Rough figures, taken from calculations and perturbed at random

baddeleyite-type hafnium(IV) oxide, Ba_Hf-Si_Hf associate / approximate HSE06 hybrid DFT (remark: the host may rearrange around Ba_Hf–Si_Hf(0); the host may rearrange around Ba_Hf(0)) / association energy (neutral defects, energy cost of separating the pair) 2.16 eV